Rough figures, taken from calculations and perturbed at random

o-HfO2 in Pca21, Al on Hf's site next to Ta on Hf's site / approximate HSE06 / binding energy (positive if they attract) (Al_Hf(-1) + Ta_Hf(0) → Al_Hf–Ta_Hf(-1)) 0.07 eV
α-Al2O3, O vacancy beside a Zn atom occupying an Al site / approximate HSE06 / energy lowering upon pairing, Zn_Al(0) + v_O(+2) → Zn_Al–v_O(+2) 0.42 eV